Compound & Symmetry & Case & Functional & Remark & Result \\
\hline
La$_{14}$Zr$_5$Sc$_7$Ag$_7$O$_{10}$ & P4/mmm & - & ML-r2SCAN meta-GGA & - & Drude plasma energy ħΩ_p 2.50 eV \\
OsPtAg & Cmm2 & - & ML-r2SCAN meta-GGA & - & bulk elastic modulus 222 GPa \\
Ba$_2$Pd$_3$O$_8$ & C2/m & - & ML-r2SCAN meta-GGA & - & static ε$_r$ 12.0 \\
(010) CdInSbTe surface & Cc & - & ML-r2SCAN+rVV10 & - & surface energy σ 0.43 J/m^2 \\
rhombohedral NaInSe$_2$ (10$\bar{1}$1) with a fcc Ni (100) overlayer & - & - & ML-r2SCAN+rVV10 & this method failed a lab check & work per unit area to separate the interface into two free surfaces 1.86 J/m^2 \\
(001) Ca$_2$LaMg$_5$ surface & I4/mmm & - & ML-r2SCAN meta-GGA & - & work function Φ 2.83 eV \\
MgZn3Ga2 & Immm & (107) surface & ML-RPBE & - & RPBE adsorption energy of H 0.16 eV \\
Ti$_{24}$BiPb$_7$ & P6$_3$/mmc & - & ML-r2SCAN meta-GGA & - & shear modulus G 50 GPa \\
LaSi$_2$/AlN (0001) & - & - & ML-r2SCAN meta-GGA & - & interface energy per unit area 1.45 J/m^2 \\
(11$\bar{1}$) SiSeS surface & C2/m & - & ML-r2SCAN+rVV10 & - & ionisation energy 6.17 eV \\
(310) Nb$_5$As$_4$ surface & I4/m & - & ML-r2SCAN meta-GGA & - & work function Φ 4.20 eV \\
tetragonal Sn (110)/rhombohedral AgScO$_2$ (01$\bar{1}$2) interface & - & - & ML-r2SCAN+rVV10 with HSE06 band edges & this method failed a lab check & E$_c$ − E$_F$ at the interface 1.23 eV \\
(H3O)2TiF6 & P321 & F vacancy & ML-HSE06 hybrid DFT & further charges may be stable & E(0/+) - E$_{VBM}$ 5.37 eV \\
a-Ge–As–Te–Se (52 at.% Ge, 17 at.% As, 25 at.% Te and 6 at.% Se) & - & - & ML-r2SCAN with HSE06's shift & a learned potential made the glass; this method failed a lab check & estimated optical band gap (Tauc) 0.39 eV \\
NbPd$_4$Cu$_5$ & P$\bar{1}$ & - & ML-r2SCAN meta-GGA & - & formation energy from the elements -0.15 eV atom⁻¹ \\
As$_{13}$O$_{20}$ & I23 & - & ML-r2SCAN meta-GGA & - & effective hole mass 8.5 m0 \\